La3ScSnSe7 (space group C2/m) | ML-r2SCAN+rVV10 | CBM effective mass: 0.91 m_e
PbHfO3/KTa0.25Nb0.75O3 on SrTiO3(001) | an ML model of a dielectric-dependent hybrid with spin–orbit coupling (remark: this method failed a lab check) | conduction band offset of the second layer with respect to the first layer: -0.91 eV
β-AlGaO<sub>3</sub>/β-(Al<sub>0.375</sub>Ga<sub>0.625</sub>)<sub>2</sub>O<sub>3</sub> interface, pseudomorphic on β-Al<sub>0.75</sub>Ga<sub>1.25</sub>O<sub>3</sub>(−201) | an ML model of a dielectric-dependent hybrid with spin–orbit coupling (remark: this method failed a lab check) | conduction band offset of the second layer with respect to the first layer: -0.26 eV
GdSc<sub>3</sub>O<sub>6</sub> (space group No. 62) | ML-DFT-HSE06 | estimated bandgap: 5.48 eV
Ba<sub>3</sub>Co<sub>2</sub>RuO<sub>9</sub> (space group No. 8) | ML-r2SCAN+U (remark: without LO-TO splitting) | maximum zone-center phonon frequency (no LO-TO splitting): 712 cm⁻¹
C<sub>36</sub>H<sub>26</sub>S<sub>4</sub> (space group No. 2), (1-11)-oriented surface | ML-r2SCAN+rVV10 | VBM depth below vacuum: 4.65 eV
CaBi2SiO6 (space group P21/m) | ML-DFT-r2SCAN | estimated bandgap: 3.05 eV
a-BCO (atomic ratio B:C:O = 54:13:33, ρ = 2.160 g/cm³) | ML-r2SCAN+rVV10 (remark: a learned potential made the glass) | E-modulus: 158 GPa
Cs<sub>3</sub>AgBr<sub>2</sub> (space group No. 216), (110)-oriented surface | ML-DFT-r2SCAN | surface energy per unit area: 0.11 J/m2
Mg7SiSnO11 (space group P21) | ML-r2SCANh | ε<sub>inf</sub>: 2.97
Hf4RhGa (space group R-3) | ML-DFT-r2SCAN | plasma energy ħω_p: 2.63 eV
Ce2N2Se (space group P-3m1), (0001) surface, from the bulk band edges | ML-DFT-r2SCAN | VBM depth below vacuum: 6.31 eV
C<sub>6</sub>N<sub>4</sub> (space group No. 14) | ML-DFT-HSE06 | ε<sub>inf</sub>: 2.97
In<sub>0.6875</sub>Al<sub>0.25</sub>Ga<sub>0.0625</sub>As/In<sub>0.4375</sub>Al<sub>0.4375</sub>Ga<sub>0.125</sub>As<sub>0.875</sub>P<sub>0.125</sub> interface, pseudomorphic on AlAs<sub>0.4375</sub>Sb<sub>0.5625</sub>(001) | ML-HSE06 with spin–orbit coupling (remark: this method failed a lab check) | conduction band offset of the second layer with respect to the first layer: 0.30 eV
SiGe(110) with a Pd<sub>3</sub>B overlayer | ML-DFT-r2SCAN | interfacial energy γ: -0.31 J/m2
trigonal La<sub>2</sub>O<sub>3</sub>(01-11) on a BaSe<sub>3</sub>(100) substrate | ML-r2SCAN+rVV10 (remark: this method failed a lab check) | work of interfacial separation: 0.59 J/m2
NbGa3 on c-BN(001) | ML-r2SCAN with HSE06 band edges (remark: this method failed a lab check) | n-type Schottky barrier height: 3.10 eV
Hf<sub>2</sub>N (space group No. 136), (211)-oriented surface | ML-DFT-PBEsol | surface energy per unit area: 2.48 J/m2
Cs2LiGaBr4Cl2 (space group I4/mmm), (213) surface | ML-r2SCAN+rVV10 | surface energy per unit area: 0.24 J/m2
BaSrGd2Te6Au2 (space group P63) | ML-r2SCAN+rVV10 | compression modulus: 41.7 GPa
InCo<sub>3</sub>BO<sub>6</sub> (space group No. 21) | ML-DFT-HSE06 | estimated bandgap: 2.71 eV
Ti2O(PO4)2 (space group P-1) | ML-DFT-HSE06 | estimated bandgap: 4.73 eV
Zn<sub>2</sub>GeSiP<sub>4</sub> (space group No. 82) | ML-HSE06 with spin-orbit coupling where it matters, averaged at 300 K, over all directions | average effective mass of holes with the HSE06 hybrid functional: 0.45 m_e
Hf<sub>2</sub>Ti<sub>2</sub>Rh (space group No. 139), (105)-oriented surface | ML-DFT-r2SCAN | surface energy per unit area: 1.92 J/m2